Neural-network predictions (not calculations):

crystal	symmetry	case	functional	remark	result
Cl12 Fe3 O4 W1	P1	-	ML-r2SCAN+U+rVV10	-	predicted E_g 0.79 eV
Ge1 S2	P21/c	Al_Ge	ML-HSE06	further charges may be stable	(-1/0) acceptor level above the valence band 0.71 eV
O3 Y2	Pnma	C_O	ML-DD-RSH-CAM	further charges may be stable	(-1/0) acceptor level above the valence band 4.15 eV
Pb	R-3m	dilute Ru solute	ML-r2SCAN+rVV10	-	impurity solution energy relative to its pure element 2.08 eV
Sc4CuAg3	P4/mmm	neutral Cu vacancy, Cu-rich	ML-r2SCAN	-	defect formation energy 1.15 eV
Al3 As2 Cu1 Se2	P-4m2	H_i, in the growth environment that most promotes this defect	ML-r2SCAN with HSE06 band edges	further charges may be stable	formation energy for E_F in the middle of the band gap 1.72 eV
Br2 Cd1 F1 K1	P21/m	(120) face, from the bulk band edges	ML-r2SCAN+rVV10	-	IP 6.88 eV
Cu2 Na1 Nb1 Se4	P-42m	-	ML-r2SCAN+rVV10	-	effective mass of electrons 1.31 m_0
Mo3 N4	Pbcn	(010) face	an ML model of the study of adsorption in HSE06+D4 (starting from r2SCAN's structures)	-	HSE06+D4 adsorption energy of oxygen -0.43 eV
La (111)/CaO (001) (rock salt type)	-	-	ML-r2SCAN+rVV10 with HSE06 band edges	-	Schottky barrier to the conduction band 1.27 eV
Mg2 Sb3 Zn1	P4/mmm	-	ML-r2SCAN	-	ω_p 6.47 eV
Cu1 Sn2 Zn1	Fm-3m	-	ML-r2SCAN	-	B_0 71 GPa
C4 Ta3 Zr1	R-3m	(0001) face	ML-RPBE	-	oxygen adsorption energy calculated with the RPBE functional -1.64 eV
BaSnO3 (100)/PtGeSe (010) interface	-	-	ML-r2SCAN+rVV10 with HSE06 band edges	-	valence band offset E_v(BaSnO3) − E_v(PtGeSe) -0.78 eV
Cd1 Ga1 Sb1 Se1	R3m	Ca_Ga, in the growth environment that most promotes this defect	ML-r2SCAN+rVV10 with HSE06 band edges	further charges may be stable	formation energy for E_F in the middle of the band gap 1.96 eV
amorphous Fe57Zr43 oxide	-	-	ML-r2SCAN with HSE06's shift	a learned potential made the glass; this method failed a lab check	predicted E_g (Tauc) 4.15 eV
a-LaO1.29N0.14/GaN gate stack	-	-	ML-r2SCAN with hybrid band edges	a learned potential made the glass; this method failed a lab check	electron injection barrier 1.16 eV
interface between Ta3Hf and a-Al2O3, with 4.5 interfacial O atoms per nm²	-	-	ML-r2SCAN	a learned potential made the glass; this method failed a lab check	gate electrode EWF 3.88 eV
Fe1 Te2	Pnnm	Br_Te, in the growth environment that most promotes this defect	ML-r2SCAN with HSE06 band edges	further charges may be stable	formation energy for E_F in the middle of the band gap 1.80 eV
La4 O4 Se1 Te1	P-3m1	neutral V_O, O-rich chemical potentials	ML-r2SCAN	-	defect formation energy 6.41 eV
Mo (111)/single-layer SnSe2 junction	-	-	ML-r2SCAN+rVV10	-	unrelaxed work of separation W_sep 6.47 J m⁻²
Ge2 Hf2 V1	P4/mbm	(211) face	ML-r2SCAN	-	ΔE_ads(OOH) at the r²SCAN level 1.26 eV
Pd1 Ti1 V2	Ama2	-	ML-r2SCAN	-	ω_p 2.21 eV
In0.1875Ga0.8125As/GaAs0.875Sb0.125 heterojunction, coherently strained to (001)-oriented GaAs	-	-	ML-HSE06+SOC	this method failed a lab check	valence band offset E_v(In0.1875Ga0.8125As) − E_v(GaAs0.875Sb0.125) -0.14 eV